Machine-learning estimates, not calculations

With ML-r²SCAN+rVV10, we obtain for Imma Ca3GeO(110) on P63mc CdBr2(0001) [4H polytype] a work of separation of 0.58 J/m². With ML-r²SCAN+rVV10, we obtain for hexagonal NbN(10-10) grown on Cu₃Al(100) a work of separation of 2.15 J/m². With ML-r²SCAN+rVV10, we obtain for SrF₂(111) grown on SrGa₂Te₄(110) a work of separation of 0.27 J/m². With ML-r²SCAN+rVV10, we obtain for ThOS(001) grown on MoSe₂(0001) a work of separation of 0.28 J/m².